Output of a DFT surrogate for known or invented materials (not first-principles results).

ML-r2SCAN+rVV10 run on MgGa2O4 (space group P-3m1), (10-12) surface finished: IP = 6.48 eV
ML-r2SCAN+U run on Ba6La3Cu8FeO22 (space group P2/m, no. 10) finished: compression modulus = 128 GPa
ML-HSE run on amorphous Si78Mg12Cu10 oxide (remark: a learned potential made the glass) finished: estimated Eg (with band tails) = 4.95 eV
ML-r²SCAN run on V2AuB (space group Cmcm) finished: E_f = -0.39 eV atom⁻¹
ML-r2SCAN+rVV10 run on LiAgGe2Cl6 (space group Pa-3, no. 205) finished: compression modulus = 17.2 GPa
ML-r2SCAN+rVV10 run on melt-quenched amorphous aluminum boron titanium oxide (B/(Al+B+Ti) = 0.2, Ti/(Al+B+Ti) = 0.07) (remark: a learned potential made the glass) finished: Young's modulus = 137 GPa
ML-GW (G0W0 from r2SCAN) run on V2MoO8 (space group P-3m1) finished: estimated energy gap = 2.58 eV
ML-r²SCAN run on Co4As3 (space group Pnma, no. 62) finished: estimated energy gap = 0.00 eV
ML-HSE run on CsRb2Ca2F7 (space group I4/mmm), Se on Cs's site (remark: further charges may be stable) finished: (+/0) CTL above the VBM = 3.44 eV
ML-r²SCAN run on Ac3Zr5GaS11 (space group I4/mmm, no. 139) finished: electron-phonon resistivity at 300 K = 86 micro-ohm cm
ML-r2SCAN with HSE06 band edges run on B (space group R-3m, no. 166), silicon substitutional, in the growth environment that most promotes this defect (remark: further charges may be stable) finished: defect formation energy with EF halfway between the VBM and CBM = 2.42 eV
an ML model of a dielectric-dependent hybrid + SOC run on junction between KNb0.25Ta0.75O3 and SrHfO3, (001) orientation, at the in-plane lattice constant of Ca0.5Pb0.5Zr0.5Hf0.5O3 (remark: this method failed a lab check) finished: valence band offset (KTa0.75Nb0.25O3 relative to SrHfO3) = 0.49 eV